Estimated by a model fitted to DFT

We ran surrogate r²SCAN+rVV10 on Pb(111) on top of Bi2Ir2O7(111) and found that its interface separation energy is 1.46 J m⁻².
When SrMg(100) on top of Cr3C2(001) is calculated with surrogate r²SCAN+rVV10, the interface separation energy is 2.34 J m⁻².
When CuAlS2(110) on top of KCl(100) is calculated with surrogate r²SCAN+rVV10, the interface separation energy is 0.37 J m⁻².
We ran surrogate r²SCAN+rVV10 on SnO2(100) on top of AuBr(001) and found that its interface separation energy is 0.23 J m⁻².
We ran surrogate r²SCAN+rVV10 on Ag(001)/NbO(110) (remark: this method has passed no lab check, and failed one on pairs that react) and found that its work of interfacial separation per unit area is 2.04 J m⁻².
We ran surrogate r²SCAN+rVV10 on Co2MnSi(111) on top of CaO(100) (remark: this method failed a lab check: work of separation) and found that its interface separation energy is 1.36 J m⁻².
We ran surrogate r²SCAN+rVV10 on TaNi3(001) on top of MoSi2(101) and found that its interface separation energy is 4.47 J m⁻².
We ran surrogate r²SCAN+rVV10 on Cu3Al(001) on top of Sr2PdO3(001) (remark: this method failed a lab check: work of separation) and found that its interface separation energy is 1.67 J m⁻².
We ran surrogate r²SCAN+rVV10 on Pm-3m HoTl(110) on C2/c GdNbO4(010) (remark: this method failed a lab check: work of separation) and found that its interface separation energy is 1.34 J m⁻².
We ran surrogate r²SCAN+rVV10 on Cmcm DyCl3(001) on Pmn21 Cu3AsS4(010) and found that its interface separation energy is 0.25 J m⁻².
When Cmcm Zr3AlN(010) on Fd-3m ZrW2(111) is calculated with surrogate r²SCAN+rVV10, the interface separation energy is 4.71 J m⁻².
We ran surrogate r²SCAN+rVV10 on Ta(110)/Ca-terminated CaTiO3(010) (remark: this method failed a lab check: a work of adhesion's change between two substrates) and found that its work of interfacial separation per unit area is 1.69 J m⁻².
We ran surrogate r²SCAN+rVV10 on HfSe2(0001) on top of ZnF2(100) and found that its interface separation energy is 0.24 J m⁻².
When P63/mmc Ru(10-10) on I4122 CdAs2(100) is calculated with surrogate r²SCAN+rVV10 (remark: this method failed a lab check: work of separation), the interface separation energy is 2.53 J m⁻².
When TaGe2(10-10) on top of PrPt2(110) is calculated with surrogate r²SCAN+rVV10, the interface separation energy is 3.25 J m⁻².
We ran surrogate r²SCAN+rVV10 on Mo3Ge(110) on top of Si2CN4(100) (remark: this method failed a lab check: work of separation) and found that its interface separation energy is 2.38 J m⁻².